This document contains no calculations or measurements, only machine-learned estimates of what each named method would give. Some random noise has been added.

For a single Fe interstitial placed at the YGe-on-Si(111) interface (remark: an idealized interface), the energy of segregation (dopant at the optimal interface site minus dopant in the semiconductor) expected from ML-estimated r²SCAN is about -1.65 eV.
Method: ML-estimated r²SCAN; property: relaxed film-substrate work of separation; structure: the Mo(110)/A-type sesquioxide-type La2O3(0001) junction incorporating 11.2 H atoms per square nanometre (remark: not checked against measurements); value: 0.8 J/m².
Within ML-estimated r²SCAN, the bulk-to-interface transfer energy (dopant energy at the best interface site minus that in the semiconductor) for the Mn5Ge3/SiGe(110) heterointerface hosting a single Te atom replacing Si (remark: an idealized interface) comes to -2.1 eV.
The work of separation (relaxed separated slabs minus the joined interface, per unit area, with the impurity on its preferred side) for an interface holding S at 4.3 atoms per nm² between Ni(111) and rhombohedral trifluoride-type AlF3(11-20) (remark: this method failed a lab check: a work of adhesion's change between two substrates), according to ML-estimated r2SCAN+rVV10, is 0.3 J/m².
The ML-estimated r²SCAN number for the interfacial work of separation (both surfaces relaxed, impurity retained by the one that binds it more strongly) of the Na(110)/ZrO2(101) (tetragonal zirconia type) junction incorporating 3.5 atoms of F per square nanometre (remark: not checked against measurements) is 0.9 J/m².
Modelling Ba(110) on TaN-terminated ε-Fe2N-type Ta2N(10-11) with B at a coverage of 1.25 ML between them (remark: this method has passed no lab check, and failed one on pairs that react) with ML-estimated r2SCAN+rVV10, one finds that the separation energy per unit area (after relaxation, impurity kept on the side that minimizes the energy) is 1.9 J/m².
With the ML-estimated r²SCAN functional, the work of separation (relaxed, with the impurity staying on whichever surface gives the lower energy) for a film of Bi(0001) on calcium hexaboride-type YB6(111) with N at an areal density of 8.7 nm^-2 at the interface (remark: not checked against measurements) works out to 0.2 J/m².
For the binding energy Eb (neutral defects, positive if bound) for a Co–As defect pair (Co(Be)–As(Be)) in bromellite (BeO), the ML-estimated HSE value is about 3.22 eV.
Estimated interfacial work of separation for Pb(001) deposited over an amount of S equivalent to 0.67 ML on C40-type TaSi2(10-11) (remark: this method has passed no lab check, and failed one on pairs that react) (ML-estimated r2SCAN+rVV10): 0.8 J/m².
Evaluating the work of separation for SiO2(001) (α-cristobalite type) coated with Pt(111), with 8.3 atoms of P per square nanometre at the boundary (remark: not checked against measurements) with ML-estimated r²SCAN gives about 1.5 J/m².
For the vacancy-centred PV cluster in diamond-cubic Ge with a single Zr interstitial attached, the sequential binding energy (energy with which the preformed neutral cluster holds one further neutral interstitial) at the ML-estimated HSE level of theory is 3.1 eV.
The ML-estimated HSE number for the neutral-interstitial binding energy of a vacancy decorated with one C on adjacent substitutional sites in diamond-cubic Ge with the Zr interstitial attached is 4.7 eV.
Going by ML-estimated r²SCAN, the relaxed work of adhesion for TiN(001) on W5Si3-type Mo5Si3(101) with 1.2e15 Cl atoms per square centimetre between them (remark: not checked against measurements) should be 1.38 J/m².
Q: What is the ML-estimated HSE complex binding energy (positive means attraction) for neutral defects for a Zn–Na defect pair (Zn_Si–Na_i) in Si? A: about 1.8 eV.
